A fitted model's guesses for possibly hypothetical materials:

ML-r2SCAN with HSE06's shift run on glassy Ti13Ge26Te52S9 (remark: a learned potential made the glass; this method failed a lab check) finished: estimated E_Tauc = 0.73 eV
ML-r²SCAN run on BaLa2Ti3O11 in P63/mmc, (10-11) surface finished: valence band maximum below the vacuum level = 5.40 eV
ML-r2SCAN+rVV10 run on glassy (In2O3)0.394(SnO2)0.425(Ga2O3)0.181 (remark: a learned potential made the glass) finished: E-modulus = 116 GPa
ML-r²SCAN run on SrCa3O4 in R-3m, No. 166 finished: static k value = 14.7
ML-HSE06 with spin–orbit coupling run on junction between InxGa1−xN (x = 0.1875) and AlP (substrate: Al0.0625Ga0.9375N(0001)) (remark: this method failed a lab check) finished: ΔEc (AlP relative to In0.1875Ga0.8125N) = 0.31 eV
an ML model of a learned potential run on glassy Si19As19Se62 finished: density = 3.51 g/cm³
ML-r²SCAN run on Ta2RhTe6 in C2/m, No. 12 (remark: without LO-TO splitting) finished: ω_max(Γ) = 220 cm-1
ML-r2SCAN with HSE06 band edges run on HfC/AlN(0001) Schottky junction (remark: this method failed a lab check) finished: n-type SBH = 3.22 eV